Machine-learning estimates, not calculations

ML-estimated r2SCAN+rVV10 predicts that the I4/mmm In(110)/Pnma Cs$_{2}$S(100) interface (remark: this method failed a lab check: work of separation) has a work of separation of 0.35 J/m².
ML-estimated r2SCAN+rVV10 gives the I4/mcm Ni$_{2}$B(101)/P4/nmm Ta$_{2}$Se(001) interface a work of separation of 1.3 J/m².
ML-estimated r2SCAN+rVV10 predicts that R-3 ZnTiO3(0001) on P41212 SiO2(101) has a work of separation of 2.14 J/m².
ML-estimated r2SCAN+rVV10 predicts that the Pnma TcP$_{3}$(100)/Fm-3m ScN(100) interface has a work of separation of 1 J/m².
ML-estimated r2SCAN+rVV10 predicts that the P6/mmm Li$_{3}$N(10-10)/R-3m Bi$_{2}$Te$_{3}$(0001) interface has a work of separation of 0.57 J/m².
ML-estimated r2SCAN+rVV10 predicts that the P6$_{3}$/mmc Ti(10-10)/P4$_{2}$/mnm RuO$_{2}$(110) interface has a work of separation of 7.05 J/m².
ML-estimated r2SCAN+rVV10 predicts that the Fm-3m HgPo(110)/Pm-3m SrTiO$_{3}$(110) interface (remark: this method failed a lab check: work of separation) has a work of separation of 0.46 J/m².
ML-estimated r2SCAN+rVV10 gives the P6$_{3}$22 Ni$_{3}$N(10-11)/Pnma Mg$_{2}$SiO$_{4}$(100) interface (remark: this method failed a lab check: work of separation) a work of separation of 1.63 J/m².
ML-estimated r2SCAN+rVV10 gives the Cmcm Pd$_{3}$S(001)/P6$_{3}$/mmc Ti$_{2}$InN(0001) interface a work of separation of 4.42 J/m².
ML-estimated r2SCAN+rVV10 gives the I4/mmm WSi$_{2}$(110)/Fddd TiGe$_{2}$(010) interface a work of separation of 2.65 J/m².
ML-estimated r2SCAN+rVV10 gives Fd-3m Si(111) on F-43m AlAs(111)B a work of separation of 1.88 J/m².
ML-estimated r2SCAN+rVV10 predicts that the I4/mcm CuAl$_{2}$(101)/Cmcm MgTi$_{2}$O$_{5}$(001) interface (remark: this method failed a lab check: work of separation) has a work of separation of 1.43 J/m².
ML-estimated r2SCAN+rVV10 predicts that the Immm V$_{3}$B$_{4}$(112)/P6$_{4}$22 TaSi$_{2}$(0001) interface has a work of separation of 4.13 J/m².
ML-estimated r2SCAN+rVV10 predicts that Cmcm LaRh(010) on P63/mmc Os(10-10) has a work of separation of 3.29 J/m².
ML-estimated r2SCAN+rVV10 predicts that the Fmmm Cs$_{2}$P$_{3}$(111)/P-3m1 Mg$_{3}$Sb$_{2}$(10-11) interface has a work of separation of 0.43 J/m².
ML-estimated r2SCAN+rVV10 gives the I4/m Nb$_{5}$Se$_{4}$(110)/I-42d AgAlSe$_{2}$(110) interface (remark: this method failed a lab check: work of separation) a work of separation of 0.66 J/m².
ML-estimated r2SCAN+rVV10 gives the Pm-3m PbTiO$_{3}$(100)/F-43m CuCl(110) interface a work of separation of 0.43 J/m².
ML-estimated r2SCAN+rVV10 predicts that the MoC(10−11) (tungsten carbide structure)/Cu$_{3}$Au(111) interface (remark: this method has passed no lab check, and failed one on pairs that react) has a work of separation of 3 J/m².
ML-estimated r2SCAN+rVV10 gives Fd-3m TiW(110) [bcc (110)] on P63/mmc VP(10-10) a work of separation of 4.03 J/m².
ML-estimated r2SCAN+rVV10 gives the Im-3m V(110)/R-3c NaNO$_{3}$(10-11) interface (remark: this method failed a lab check: work of separation) a work of separation of 0.8 J/m².
ML-estimated r2SCAN+rVV10 gives the Pm-3m HoHg(100)/Pm-3m LaAlO$_{3}$(110) interface (remark: this method failed a lab check: work of separation) a work of separation of 2.14 J/m².
ML-estimated r2SCAN+rVV10 predicts that the BN(110) (zinc blende structure)/Li(110) interface (remark: this method failed its lab check) has a work of separation of 1.46 J/m².
ML-estimated r2SCAN+rVV10 predicts that the SiC(11−20) (4H structure)/Pd(001) interface (remark: this method failed its lab check) has a work of separation of 3.55 J/m².
ML-estimated r2SCAN+rVV10 predicts that the I4$_{1}$22 CdAs$_{2}$(100)/Pmn2$_{1}$ Ag$_{3}$PSe$_{4}$(010) interface has a work of separation of 0.58 J/m².
ML-estimated r2SCAN+rVV10 predicts that the NiSi$_{2}$(110) (fluorite structure)/Au(001) interface (remark: this method has passed no lab check, and failed one on pairs that react) has a work of separation of 2.46 J/m².
ML-estimated r2SCAN+rVV10 gives Aea2 Si2CN4(100) on I-42d CuGaTe2(110) a work of separation of 0.47 J/m².
ML-estimated r2SCAN+rVV10 gives R-3m RbDyO2(0001) on F-43m TiPtSn(110) a work of separation of 0.45 J/m².
ML-estimated r2SCAN+rVV10 predicts that the P6$_{3}$/mmc Dy(0001)/I4/mcm Ir$_{3}$Si(101) interface has a work of separation of 4.71 J/m².
ML-estimated r2SCAN+rVV10 predicts that the P-62m Pd$_{2}$Si(11-21)/I4$_{1}$22 CdAs$_{2}$(110) interface (remark: this method failed a lab check: work of separation) has a work of separation of 1.3 J/m².
ML-estimated r2SCAN+rVV10 predicts that the C2/c BiO$_{2}$(111)/I4/mmm Cs$_{2}$HgO$_{2}$(101) interface has a work of separation of 0.49 J/m².
ML-estimated r2SCAN+rVV10 gives R-3m Y2C(10-14) on Pm-3n Nb3Sn(100) a work of separation of 2.66 J/m².
ML-estimated r2SCAN+rVV10 predicts that the P4$_{2}$/nmc Nb$_{4}$O$_{5}$(101)/P4/mmm CuAu(110) interface has a work of separation of 2.22 J/m².